Output of a DFT surrogate for known or invented materials.

| compound | symmetry | case | theory | remark | result |
|---|---|---|---|---|---|
| Sc2Mn2Ni8Pd8SO | P3m1 | - | ML-r²SCAN | - | predicted energy gap 0.00 eV |
| rhombohedral AlF3 | R-3c, #167 | at T = 300 K | ML-r²SCAN | - | κL (isotopically pure) 21.4 W/m-K |
| triclinic V2W3O14 | P1, #1 | - | ML-DD-r2SCANH with spin-orbit coupling | - | predicted energy gap 3.16 eV |
| Ba4AuSi22 | Ama2 | - | ML-r²SCAN | - | predicted energy gap 0.00 eV |
| Ta2B/α-Ga2O3(0001) Schottky contact | - | - | ML-r²SCAN | - | γ_int -1.06 J/m^2 |
| Ta2O5 | P21/m | Ta vacancy | ML-HSE06 | further charges may be stable | (0/+) CTL above the VBM 0.96 eV |
| amorphous C:H (24 at.% H, density 2.675 g/cm³) | - | - | ML-r2SCAN+rVV10 | a learned potential made the glass | E 491 GPa |
| cubic CoS2(100)/rhombohedral KNdTe2(0001) contact | - | - | ML-r2SCAN+rVV10 with HSE06 band edges | this method failed a lab check; 4f levels left out | electron barrier height 1.94 eV |
| orthorhombic CaY2Te4 | Imma, #74 | - | ML-r²SCAN | - | shear elastic modulus 22.6 GPa |
| orthorhombic TiNbO3(PO4) | Imm2, #44 | - | ML-r²SCAN | - | formation energy -2.84 eV per atom |
| triclinic LiMgIn4Nb6O16 | P-1, #2 | neutral oxygen-site vacancy (VO), O-rich growth conditions | ML-r²SCAN | - | formation energy 5.00 eV |
| orthorhombic Zr4GaC2 | Cmcm, #63 | - | ML-r²SCAN | without LO-TO splitting | maximum zone-center phonon frequency (no LO-TO splitting) 558 cm⁻¹ |
| amorphous Si0.4Zr0.6O2/Si | - | - | ML-r2SCAN with hybrid band edges | a learned potential made the glass; this method failed a lab check | conduction-band offset ΔEc (barrier for electrons) 1.57 eV |
| rhombohedral Li2MnBr6 | R-3, #148 | - | ML-HSE06 | - | predicted energy gap 1.43 eV |
| interface between Hf3W and amorphous HfSiO4 | - | - | ML-r²SCAN | a learned potential made the glass | rigid work of separation 2.94 J/m^2 |
| KCu2Te2 | I4/mmm | - | ML-r2SCAN+rVV10 | - | bulk modulus 33.5 GPa |
| amorphous Mn64Si30Ta6 oxide | - | - | ML-r²SCAN | a learned potential made the glass | formation energy E_f -2.21 eV per atom |
| tetragonal PrOsVN(100) slab | P4/nmm, #129 | - | ML-r²SCAN | - | work function Φ 3.29 eV |
| Sr2MgWO6 | Pnma | temperature: 300 | ML-r²SCAN | - | isotropic average of the lattice thermal conductivity tensor at 300 K without isotopic disorder (phonon Boltzmann equation, r2SCAN meta-GGA) 2.88 W/m-K |
| CaSnO3(001) with a Pd(111) overlayer | - | - | ML-r2SCAN+rVV10 | this method failed a lab check | W_sep 1.59 J/m^2 |
| interface between Sb3Au and amorphous HfO2 | - | - | ML-r²SCAN | a learned potential made the glass; this method failed a lab check | metal gate effective work function 4.59 eV |
| Sm3NiAlS7 | P63 | (10-10) surface | ML-RPBE | - | DFT (RPBE) adsorption energy for N* 1.63 eV |
| β-Al1.5In0.5O3/β-Al0.75In0.5Ga0.75O3 on β-Al1.25Ga0.75O3(010) | - | - | an ML model of a dielectric-dependent hybrid with spin–orbit coupling | this method failed a lab check | valence band offset ΔEv (positive if lower in β-Al0.75In0.5Ga0.75O3) -0.29 eV |
| rhombohedral Y2C(0001) deposited on tetragonal Mo2N(100) | - | - | ML-r2SCAN+rVV10 | this method failed a lab check | W_sep 2.86 J/m^2 |
| LaPd5/AlAs(110) Schottky contact | - | - | ML-r²SCAN | - | γ_int 0.00 J/m^2 |
| C-terminated MoC(0001) with a Sn(100) overlayer | - | - | ML-r2SCAN+rVV10 | this method failed a lab check | W_sep 2.95 J/m^2 |
| Ga0.875In0.125Sb/In0.3125Al0.6875As0.5625Sb0.4375 heterojunction on InSb(110) | - | - | ML-HSE06 with spin–orbit coupling | this method failed a lab check | valence band offset ΔEv (positive if lower in In0.3125Al0.6875As0.5625Sb0.4375) 0.36 eV |
| amorphous As81Sr15Ti4 oxide | - | - | ML-r²SCAN | a learned potential made the glass | formation energy E_f -2.03 eV per atom |
| Li(O2)F | P21 | - | ML-r2SCAN+rVV10 | - | hole effective mass mh* 11.5 m₀ |
| Gd3MoO6 | R-3 | - | ML-r2SCAN+U | - | hole effective mass mh* 8.8 m₀ |
| monoclinic Hf2NiGeSi | C2/m, #12 | - | ML-r²SCAN | - | free-carrier plasma frequency 2.88 eV |
| monoclinic O5Pt2(311) slab | C2/c, #15 | - | ML-r²SCAN | - | work function Φ 6.78 eV |